# Neural-network predictions for known or invented materials (not calculations)

ML-r2SCAN on a learned potential's paths gives zirconium diffusing interstitially in Zr4C2S (space group R-3m) (path: the easiest) a barrier height for migration of 1.5 eV.
ML-DFT-r2SCAN gives m-MgB12C2 an electron effective mass m* of 0.6 m0.
ML-DFT-r2SCAN gives amorphous Fe48B44La8 (remark: a learned potential made the glass) a mass density (ρ) of 6.5 g/cm³.
ML-r2SCAN with HSE06 band edges predicts that N on F's site in BaPbF6 (space group R-3) (remark: further charges may be stable) has a (+/0) defect level above the top of the valence band of 3.0 eV.
ML-r2SCAN+rVV10 gives Ga4CdBa2P4S7 (space group R3m) an enthalpy of formation of -1.0 eV atom⁻¹.
ML-DFT-r2SCAN predicts that a-Sn0.55La0.27In0.1Zn0.08O1.735 (remark: a learned potential made the glass) has a static k value of 17.
ML-DFT-HSE06 gives Lu6Cu3TePbO15 (space group P21/c) an optical permittivity ε_opt of 4.7.
ML-DFT-r2SCAN predicts that Sc6CMg2 (space group Fm-3m) has a bulk elastic modulus of 63 GPa.
ML-r2SCAN+rVV10 gives cubic CuBr(111)A on top of triclinic Mg2V2O7(001) (remark: this method failed a lab check) an interface separation energy of 0.4 J/m^2.
ML-GW (G0W0 from r2SCAN) predicts that Ir2NbGa3Mg3O14 (space group P321) has a predicted band-gap energy of 1.6 eV.
ML-DFT-r2SCAN gives Cs3NbO8 (space group I-42m) an optical permittivity ε_opt of 2.8.
ML-DFT-r2SCAN predicts that Pd2BiYSb2 (space group P6_3/mmc) has a free-carrier plasma frequency of 4.0 eV.